orthorhombic CsMo$_2$O$_8$Tm [Pbcn] | ML-hybrid DFT (HSE06) (remark: 4f levels left out) | estimated band gap: 5.2 eV